Surrogate-model predictions

compound; theory; remark; result
P63/mmc Tm(10-10) on I41/a CaZnF4(001); ML-predicted r²SCAN+rVV10; this method failed a lab check: work of separation; work of separation (WoS) 2.59 J m-2
P63/mmc Mo2GaC(0001) on top of Pnma NdScO3(100); ML-predicted r²SCAN+rVV10; this method failed a lab check: work of separation; work of separation (WoS) 2.27 J m-2
Pnma Co2Si(001) on Im-3m Cr(100); ML-predicted r²SCAN+rVV10; -; work of separation (WoS) 3.88 J m-2
Pm-3m TmTl(100) on top of P63/mcm Ta5N6(0001); ML-predicted r²SCAN+rVV10; -; work of separation (WoS) 2.86 J m-2
P63/mmc Ho(10-10) on top of I4/mcm Mo2B(101); ML-predicted r²SCAN+rVV10; -; work of separation (WoS) 3.93 J m-2
Pm-3m SmRh(110) on top of I4/mmm Ba2ZrS4(001); ML-predicted r²SCAN+rVV10; this method failed a lab check: work of separation; work of separation (WoS) 1.31 J m-2
Fd-3m LiGa(100) on top of P4/nmm SrHCl(001); ML-predicted r²SCAN+rVV10; this method failed a lab check: work of separation; work of separation (WoS) 0.27 J m-2
Pt(001) on TiN(001) (rock salt structure); ML-predicted r²SCAN+rVV10; this method has passed no lab check, and failed one on pairs that react; interfacial cleavage energy 3.08 J m-2